Properties predicted by machine learning for real and hypothetical materials:

[ML-r2SCAN] La2Zn2SbPO2 (P4mm), at 300 K: median group velocity of heat-carrying phonons = 2.21 km s⁻¹